# Predictions of a model fitted to DFT for materials that may not exist

formula	space group	system	method	remark	result
YSbO4	I41/a	-	ML-r2SCAN meta-GGA	without LO-TO splitting	highest phonon wavenumber at q = 0 (without LO–TO splitting) 738 cm^-1
molybdenum carbide Mo2C	No. 70	(111) facet	ML-r2SCAN meta-GGA	-	surface energy 2.80 J/m^2
(SiO2)0.5(SrO)0.389(La2O3)0.111 glass	-	-	ML-r²SCAN+rVV10	a learned potential made the glass	density 4.16 g/cm³
BaAuIn	P3	-	ML-DFT-LDA	-	shear modulus of elasticity 17.8 GPa
(Lu2O3)0.342(TiO2)0.47(ZrO2)0.188 glass	-	-	ML-r²SCAN+rVV10	a learned potential made the glass	formation energy per atom -3.63 eV per atom
P63/mmc InSe(0001) on I4/mmm Na2HgO2(110)	-	-	ML-r²SCAN+rVV10 with HSE06 band edges	-	valence band discontinuity ΔE_v (positive if higher in InSe) 0.18 eV
GaSr2BaO4F	No. 136	K-on-Ba substitution	ML-r²SCAN with HSE06 band edges	further charges may be stable	acceptor ionization energy (1-/0) 1.03 eV
amorphous Fe91B6Co3	-	-	ML-r2SCAN meta-GGA	a learned potential made the glass	formation energy per atom 0.10 eV per atom
yttrium hafnium sulfide Y2HfS5	No. 62	N-on-S substitution	ML-HSE06 hybrid DFT	further charges may be stable	acceptor ionization energy (1-/0) 0.39 eV
Si24OSe47	No. 1	neutral missing O atom, O-rich	ML-r2SCAN meta-GGA	-	E_form 3.03 eV
C28H20Br2HgN8O2	No. 2	-	ML-r²SCAN+rVV10	-	CBM effective mass 6.1 m_0
Sc8Ge2Pt	No. 12	-	ML-r2SCAN meta-GGA	-	ω_p 1.53 eV